Rough figures, taken from calculations and perturbed at random

Q: What does approximate r²SCAN give for interstitial vanadium diffusion in rhombohedral yttrium oxyfluoride (doubly positive, unpaired electrons: 3) (remark: r2SCAN's barrier changed by +0.32 eV from the smaller supercell to the larger, so it may not be converged in the cell's size; In r2SCAN the search met a form with two or more host atoms on other elements' sites, 3.3 eV under the path's top)?
A: The 3D migration barrier is 3.91 eV.

Q: What does approximate r2SCAN give for the interstitial Pt atom, q = +2 in TiO2 (I41/amd) (anatase)?
A: The migration energy (in all three dimensions) is 1.79 eV.

Q: What does approximate r2SCAN give for La(In) diffusing via V(In) in charge state -3 in In2O3 (bixbyite)?
A: The migration energy (in all three dimensions) is 2.92 eV.

Q: What does approximate r2SCAN give for S(i) carrying total charge 0 in quartz-type GeO2?
A: The migration barrier (along [0 0 1]) is 0.76 eV.

Task: estimate the approximate r2SCAN result for H migration by the interstitial mechanism in TiSi2 (Fddd) (C54).
Answer: migration barrier (along [1 1 0]) 0.57 eV

Task: estimate the approximate r2SCAN result for the interstitial Ti atom [+2] in ZnS (zinc-blende, unpaired electrons: 2).
Answer: kinetic barrier to long-range diffusion (in all three dimensions) 0.89 eV

Task: estimate the approximate r2SCAN result for interstitially diffusing N, q = 0 in InP (F-43m) (zinc-blende, unpaired electrons: 1) (remark: In r2SCAN, at the highest saddle, a mostly filled level lies 0.20 eV above the host's conduction edge, so with that method's gap the defect may not hold this charge there).
Answer: migration barrier (in all three dimensions) 1.68 eV

Q: What does approximate HSE06 give for Ge on the B site paired with a B vacancy, q = -2 in zinc-blende BAs?
A: The migration barrier (in all three dimensions) is 4.14 eV.

Q: What does approximate r2SCAN give for Hf in interstitial configuration with charge +2 in CaF2 (fluorite-type, unpaired electrons: 2)?
A: The kinetic barrier to long-range diffusion (in all three dimensions) is 2.76 eV.

Task: estimate the approximate r2SCAN result for interstitial As atoms carrying total charge +5 in cubic BN (remark: In r2SCAN a form with the displaced host atom further from the guest, or the host further rearranged, lies up to 1.0 eV below the lowest compact form).
Answer: migration barrier (in all three dimensions) 7.55 eV

Q: What does approximate r2SCAN give for mobile interstitial Sn in charge state +2 in Y3Al5O12 (Ia-3d) (garnet)?
A: The diffusion barrier (in all three dimensions) is 0.75 eV.

Task: estimate the approximate HSE06 result for interstitially diffusing H, q = +1 in bixbyite Y2O3.
Answer: migration barrier (in all three dimensions) 0.66 eV

Task: estimate the approximate HSE06 result for interstitially diffusing Ti in charge state +2 in monoclinic HfO2 (remark: If the spin changes on the way, to 2 unpaired electrons, the barrier in r2SCAN could be as low as 2.66 eV; If the spin changes on the way, to 2 unpaired electrons, the barrier in HSE06 could be as low as 2.61 eV).
Answer: migration barrier (along [1 0 1]) 3.05 eV

Q: What does approximate r2SCAN give for C migration by the vacancy mechanism in ZrN (Fm-3m) (rock-salt, on N's site, paired with a vacancy of N)?
A: The diffusion barrier (in all three dimensions) is 4.23 eV.

Task: estimate the approximate r2SCAN result for the Li_Be–V_Be complex with charge -3 in BeO (P63mc) (wurtzite) (remark: The guest and the vacancy have formal charges of one sign, so they may repel, and be kept together only by the definition).
Answer: migration barrier (within the (0 0 1) plane) 1.85 eV

Q: What does approximate r2SCAN give for vacancy-mediated Hf diffusion in GaN (P63mc) (wurtzite, on Ga's site, paired with a vacancy of Ga, charge -2)?
A: The migration barrier (within the (0 0 1) plane) is 2.32 eV.

Q: What does approximate HSE06 give for Fe migration by the interstitial mechanism in LaAlO3 (R-3c) (rhombohedral, charge +3, unpaired electrons: 3)?
A: The long-range migration barrier (along [1 2 -1]) is 2.53 eV.

Q: What does approximate r2SCAN give for Mg on W moving with a neighbouring V_W in bcc W?
A: The migration barrier (in all three dimensions) is 1.71 eV.

Q: What does approximate r2SCAN give for the interstitial Cr atom in charge state +3 in Sc2O3 (Ia-3) (bixbyite, unpaired electrons: 3) (remark: r2SCAN's barrier changed by -0.40 eV from the smaller supercell to the larger, so it may not be converged in the cell's size)?
A: The kinetic barrier to long-range diffusion (in all three dimensions) is 2.31 eV.

Q: What does approximate r2SCAN give for B interstitial in fcc Au?
A: The long-range migration barrier (in all three dimensions) is 0.58 eV.

Task: estimate the approximate r2SCAN result for vacancy-mediated Al diffusion in Si (Fd-3m) (diamond-cubic, on Si's site, paired with a vacancy of Si, charge -1) (remark: In r2SCAN, at the lowest form, the triplet lies only +0.06 eV from the closed shell before it relaxes, and it has a path only in the smaller cell).
Answer: long-range migration barrier (in all three dimensions) 1.75 eV

Q: What does approximate r2SCAN give for Hf atom at an interstitial site with charge +2 in ZrSiO4 (zircon-type) (remark: In r2SCAN a form with the displaced host atom further from the guest, or the host further rearranged, lies up to 0.1 eV below the lowest compact form)?
A: The migration barrier (along [0 0 1]) is 0.52 eV.

Q: What does approximate HSE06 give for Br atom at an interstitial site carrying total charge +1 in SnO2 (rutile)?
A: The migration barrier (along [0 0 1]) is 0.33 eV.

Task: estimate the approximate r2SCAN result for B_C + V_C complex with charge +1 in SiC (F-43m) (3C).
Answer: migration enthalpy (in all three dimensions) 5.38 eV